Surrogate-model predictions

{"compound": "rhombohedral NaScO2(10-14)/orthorhombic Ca3GeO(121) junction", "method": "ML-predicted r²SCAN+rVV10", "work of separation (WoS) [J/m²]": 0.6}
{"compound": "Cmcm HfSi2(021) on P-62m TaN(10-11)", "method": "ML-predicted r²SCAN+rVV10", "work of separation (WoS) [J/m²]": 2.7}
{"compound": "tetragonal AlInP2(100) [zincblende (110)]/cubic BAs(110) junction", "method": "ML-predicted r²SCAN+rVV10", "work of separation (WoS) [J/m²]": 1.5}
{"compound": "orthorhombic BaPd(010)/hexagonal NbAu2(10-10) junction", "method": "ML-predicted r²SCAN+rVV10", "work of separation (WoS) [J/m²]": 2.3}